{"formula": "Mg15MnTe8S8(100)", "sg": "C2, monoclinic", "xc": "ML-r2SCAN meta-GGA", "E_surf [J m⁻²]": 0.57}
{"formula": "Mn4Fe5", "sg": "P21/m", "case": "(011) surface", "xc": "ML-r2SCAN meta-GGA", "E_surf [J m⁻²]": 2.05}